# A fitted model's guesses for materials that may not exist

A neutral V_W center in cubic UW5 (F-43m) (W-rich conditions) was studied in ML-r2SCAN meta-GGA, where its ΔEf equals 3.15 eV.
A neutral Se vacancy in Tl4Au6Se5 (P31m) (Se-rich) was studied in ML-r2SCAN meta-GGA, where its ΔEf equals 1.43 eV.
Within ML-r²SCAN+rVV10, a neutral P vacancy in KRb3P4Pd2 (P422) (P-rich) is found to have a ΔEf of 1.94 eV.
Within ML-r2SCAN meta-GGA, a neutral C vacancy in La9Hf7Cd2C3N2 (R-3) (C-rich) is found to have a ΔEf of 2.16 eV.